# Output of a DFT surrogate for materials that may not exist (not simulated directly)

At the ML-HSE06+SOC level, the MgS–AlP₁₋ₓSbₓ (x = 0.375) heterointerface, pseudomorphic on GaAs(001) (remark: this method failed a lab check) shows a conduction band offset ΔEc (positive if lower in MgS) of -0.38 eV.

According to ML-r2SCAN meta-GGA, Fe in dilute solid solution in Re [P6₃/mmc, No. 194] has a solution energy E_sol (elemental solute reference) of 0.32 eV.

According to ML-r2SCAN meta-GGA, a (111) slab of RbPtSi₆ [P4/mmm, No. 123] has a work function Φ of 3.62 eV.

According to ML-r2SCAN meta-GGA, amorphous SiO2/HfO2 with an oxide layer of 50% Ge and 50% Nb (remark: a learned potential made the glass; this method failed a lab check; the HfO2 is largely crystalline) has a change in threshold voltage of -0.155 V.

According to ML-r²SCAN+rVV10, amorphous In56Sn23Zn16Si5 oxide (remark: a learned potential made the glass) has a formation energy per atom of -1.82 eV per atom.

At the ML-r2SCAN meta-GGA level, a (001) slab of Ba₃Al₄S₉ [P1̄, No. 2] (from the bulk band edges) shows a valence band maximum below the vacuum level of 5.77 eV.

According to ML-r2SCAN meta-GGA, Sr3Sb on amorphous ZrO2 (remark: a learned potential made the glass) has a W_sep (unrelaxed) of 2.89 J m⁻².

According to ML-r²SCAN+rVV10, TiN(001) on LaGaO3(100) (orthorhombic perovskite structure) (remark: this method failed a lab check) has a work of separation (WoS) of 1.55 J m⁻².